Q: What does ML-r2SCAN+U give for LiBF4·H2O (Pnma)?
A: The m_h* is 15.9 mₑ.

Q: What does ML-DFT (r2SCAN) give for Sc4SeS5 (Cm, No. 8)?
A: The m_h* is 0.70 mₑ.

Task: estimate the ML-r2SCAN+U result for LiTiMoO4 (R-3c, No. 167).
Answer: m_h* 4.0 mₑ

Q: What does ML-DFT (r2SCAN) give for LiAg2SbS4 (I-42m, No. 121)?
A: The m_h* is 1.04 mₑ.

Q: What does ML-r2SCAN+rVV10 give for BaSn(PO4)2 (C2/m, No. 12)?
A: The m_h* is 2.55 mₑ.

Q: What does ML-r2SCAN+rVV10 give for Rb2NaAlSb2 (Ibam, No. 72)?
A: The m_h* is 1.15 mₑ.

Task: estimate the ML-r2SCAN+rVV10 result for RbAgZnSe2 (Cmme, No. 67).
Answer: m_h* 0.70 mₑ

Task: estimate the ML-DFT (r2SCAN) result for NaSbF6 (R-3).
Answer: m_h* 24.1 mₑ

Q: What does ML-r2SCAN+rVV10 give for SiSeCl (C2/m)?
A: The m_h* is 1.11 mₑ.

Task: estimate the ML-DFT (r2SCAN) result for Hf2N2O (R-3c, No. 167).
Answer: m_h* 0.75 mₑ

Q: What does ML-r2SCAN+rVV10 give for Gd3YO6 (R-3, No. 148)?
A: The m_h* is 5.7 mₑ.

Task: estimate the ML-DFT (r2SCAN) result for Y2Si3Ge6N14 (I4/mmm).
Answer: m_h* 2.21 mₑ

Task: estimate the ML-DFT (r2SCAN) result for BiTaO4 (P2_1/c, No. 14).
Answer: m_h* 1.45 mₑ

Task: estimate the ML-DFT (r2SCAN) result for Cd3BeSe4 (I-42m).
Answer: m_h* 0.75 mₑ

Q: What does ML-DFT (r2SCAN) give for Ta(AsO3)(TeO3) (P21)?
A: The m_h* is 3.14 mₑ.

Q: What does ML-DFT (r2SCAN) give for Li2PbW3O12 (R-3m, No. 166)?
A: The m_h* is 2.73 mₑ.